Estimated by a model fitted to DFT

According to estimated HSE06, Ca on Ga's site next to Y on Ga's site in β-Ga2O3 has a binding energy in the neutral charge state of 0.09 eV.
According to ML-HSE06, an arsenic atom occupying a hafnium site paired with lutetium substituting for hafnium in m-HfO2 has a complex binding energy, As_Hf(-3) + Lu_Hf(-1) → As_Hf–Lu_Hf(-4) of -0.47 eV.
According to ML-r2SCAN, the Ni interstitial with charge +2 in SrTiO3 (tetragonal) has an activation energy for migration of 2.06 eV.
According to ML-predicted HSE06, a nearest-neighbor pair of Y replacing an Al atom and an As_N substitution in wurtzite AlN has a binding energy (positive if they attract) (As_N(+3) + Y_Al(+1) → As_N–Y_Al(+4)) of 0.96 eV.
At the surrogate HSE06 level, the Li_Ga-H_i complex in zinc-blende GaAs [F-43m] (remark: shallow levels aren't counted) shows a transition level for 0/-1 relative to the VBM of 0.02 eV.
At the surrogate HSE06 level, Zr_i carrying total charge +1 in SiO2 (α-quartz) shows a rate-limiting migration barrier of 0.61 eV.
According to estimated HSE06, substitutional As on the C site directly beside the F_i defect in cubic diamond (C) has an energy gain upon As_C(+1) + F_i(-1) → As_C–F_i(0) of 0.89 eV.
According to ML-estimated HSE06, the nearest-neighbour pair of La at a site normally held by Ti and substitutional Zn on the Ti site in anatase TiO2 has a binding energy with the Fermi level at the conduction band's bottom of -0.02 eV.
At the estimated HSE06 level, the Mo-on-In substitution and substitutional P on the In site on neighbouring sites in bixbyite In2O3 shows a binding energy with the Fermi level at mid-gap of -0.91 eV.
At the ML-HSE06 level, Ta on Ge's site next to a vacancy of O in rutile GeO2 shows an association energy for Ta_Ge(+1) + v_O(+2) → Ta_Ge–v_O(+3) of -0.81 eV.
According to surrogate HSE06, the nearest-neighbour pair of an interstitial K atom and the Ca_La substitutional defect in rhombohedral LaAlO3 [R-3c] has a binding energy (Fermi level at the valence band's top) of 0.28 eV.
According to estimated HSE06, the V_N-Cu_i complex in cubic BN has a complex binding energy with E_F at mid-gap of 1.65 eV.
According to ML-predicted HSE06, the first-neighbour pair formed by a single In atom replacing Ga and Nb on the Ga sublattice in wurtzite GaN (remark: shallow levels aren't counted) has a position of the +2/+1 level above the VBM of 2.09 eV.
At the surrogate HSE06 level, interstitially diffusing Te, q = +6 in InGaZnO4 (ordered crystalline) shows a hopping barrier for long-range diffusion of 2.46 eV.
At the ML-predicted HSE06 level, a single B atom replacing Si as a nearest neighbour of substitutional C on the Si site in β-Si3N4 (remark: shallow levels aren't counted) shows a transition level above valence band (+1/0) of 0.42 eV.
According to surrogate r2SCAN, the +1 state of mobile interstitial Pt in cuprite Cu2O has a migration barrier of 0.73 eV.
At the surrogate HSE06 level, the interstitial Fe atom with charge +2 in HfSiO4 (zircon-type) shows a rate-limiting migration barrier of 0.61 eV.
At the ML-predicted HSE06 level, the B_In-O_i complex in zinc-blende InP shows a binding energy (positive if they attract) (B_In(0) + O_i(0) → B_In–O_i(0)) of 0.45 eV.
According to ML-predicted HSE06, O replacing a Si atom beside Ga at a Si site in 4H-SiC has a fixed-charge binding energy (q = +1) of 1.18 eV.
At the ML-predicted r2SCAN level, the I_As-V_As pair [+1] in InGaAs2 (ordered zinc-blende) shows an activation energy for migration of 2.7 eV.
According to surrogate HSE06, substitutional As on the O site immediately neighbouring Ti at a site normally held by Zr in zircon, ZrSiO4 (remark: shallow levels aren't counted) has a +3/+1 charge-state transition energy above the VBM of 1.95 eV.
At the ML-estimated HSE06 level, interstitially diffusing Sn carrying total charge +4 in ZrO2 [P42/nmc] (tetragonal) shows a migration enthalpy of 2.64 eV.
According to ML-HSE06, one Sb atom in place of a host Al atom and the Li_Al substitutional defect side by side in alpha-Al2O3 [R-3c] has a binding energy in the neutral charge state of 8.65 eV.
At the ML-estimated HSE06 level, gallium in place of one silicon atom paired with a copper atom at an interstitial site in zinc-blende SiGe (an ordered alloy) shows an equilibrium binding energy at mid-gap of 0.48 eV.